Surrogate-model predictions

α-Al2O3, Ni_Al-Li_i complex; estimated HSE06; binding energy (Fermi level at the conduction band's bottom) 1.58 eV
Pt, S_Pt–V_Pt complex, fcc; estimated r2SCAN; hopping barrier for long-range diffusion 0.69 eV
rutile GeO2, C_i-Cr_i pair; surrogate HSE06; binding energy (positive if they attract) (Fermi level at mid-gap) 0.49 eV
o-HfO2 (Pca21), B_Hf-Be_i complex; estimated HSE06; fixed-charge binding energy (q = -3) 1.88 eV
garnet Y3Al5O12, interstitial Fe [0]; ML-r2SCAN; migration enthalpy 0.48 eV
zinc-blende CdTe (F-43m), O interstitial and one Re atom in place of a host Cd atom side by side; ML-predicted HSE06; Fermi-level-dependent binding energy at mid-gap 0.26 eV
rock-salt MgO, substitutional S on the O site directly beside one B atom in place of a host Mg atom; ML-HSE06; binding energy (positive if they attract) (Fermi level at the valence band's top) 2.13 eV
SiC, +1 state of Re_Si bound to a nearest-neighbour Si vacancy, 3C; estimated r2SCAN; activation energy for migration 5.71 eV
diamond cubic Si (Fd-3m), Sb on Si's site next to interstitial Cu; ML-HSE06; fixed-charge binding energy for Sb_Si(+1) + Cu_i(0) → Sb_Si–Cu_i(+1) 0 eV
2H-MoS2 (P63/mmc), Ti_Mo substitutional defect adjacent to an extra Na atom between lattice sites; ML-estimated HSE06; binding energy (positive if they attract) (Ti_Mo(-1) + Na_i(+1) → Ti_Mo–Na_i(0)) 0.5 eV
cubic GaAs, carbon on the arsenic site paired with a nitrogen interstitial; estimated HSE06 (remark: shallow levels aren't counted); ε(0/-1) referenced to the valence band edge 0.86 eV
ZnTe (F-43m), vanadium migration by the interstitial mechanism, zinc-blende, charge +1; surrogate r²SCAN; migration barrier 0.84 eV
diamond, I on C's site next to N on C's site; surrogate HSE06; pair binding energy (I_C(-1) + N_C(-1) → I_C–N_C(-2)) 2.59 eV
2H-WS2 (P63/mmc), nearest-neighbour pair of the Na interstitial and Na at a site normally held by W; estimated HSE06 (remark: shallow levels aren't counted); -1/-2 thermodynamic level below the CBM 1.02 eV
β-Ga2O3, La at a Ga site next to a N atom occupying an O site; ML-HSE06; binding energy of the complex formed via La_Ga(0) + N_O(0) → La_Ga–N_O(0) -0.35 eV
zinc-blende GaSb (F-43m), nearest-neighbour configuration of the Ti_Ga substitutional defect and In substituting for Ga; ML-predicted HSE06; binding energy for E_F pinned at the valence band's top 0.01 eV
wurtzite ZnO (P63mc), Al_Zn-Ga_O complex; ML-HSE06; binding energy with pair and constituents neutral 2.25 eV
α-quartz SiO2, Fe atom occupying a Si site beside Br replacing an O atom; estimated HSE06 (remark: shallow levels aren't counted); 0/-1 level relative to the VBM 6.66 eV
bixbyite Y2O3, Ga_Y substitution next to a vacant yttrium site; estimated HSE06; binding energy (positive if they attract) (between neutral defects) 0.9 eV
c-In2O3, Cl on the O sublattice as a nearest neighbour of the Sr_In substitutional defect; ML-predicted HSE06 (remark: shallow levels aren't counted); transition level above valence band (+1/0) 0.35 eV
zinc-blende GaP, nearest-neighbor pair of an extra, interstitial F atom and a Be_i interstitial; estimated HSE06; E_B (neutral) 1.66 eV
monoclinic ZrO2, substitutional C on the Zr sublattice diffusing with a Zr vacancy, q = -4; ML-estimated HSE06; hopping barrier for long-range diffusion 3.54 eV
hafnon, HfSiO4, Be-on-Si substitution adjacent to a single Ga atom replacing Si; surrogate HSE06; binding energy (positive if they attract) (Fermi level at the conduction band's bottom) -0.71 eV
zinc-blende ZnSe (F-43m), complex of one F atom in place of a host Se atom and Be at an interstitial site at nearest-neighbour separation; ML-predicted HSE06 (remark: shallow levels aren't counted); energy of the +1/-1 transition above the valence band top 2.4 eV
beta-Si3N4, Li substituting for Si adjacent to Zn substituting for Si; estimated HSE06; neutral-state association energy 1.29 eV
A-La2O3, empty O lattice site paired with Ba occupying one La site at nearest-neighbour distance; ML-estimated HSE06 (remark: shallow levels aren't counted); ε(-1/-3) above the valence band maximum 5.14 eV
cubic Sc2O3, Ga substituting for Sc beside a Ba_Sc substitution; estimated HSE06; binding energy (positive if they attract) (Ba_Sc(-1) + Ga_Sc(-2) → Ba_Sc–Ga_Sc(-3)) -0.08 eV
ZB InP, Ga_P-H_i complex; ML-estimated HSE06; pair binding energy (Ga_P(+1) + H_i(+1) → Ga_P–H_i(+2)) 0.38 eV
zinc-blende ZnS (F-43m), Br_S-C_i complex; surrogate HSE06; complex binding energy for total charge +2 -0.3 eV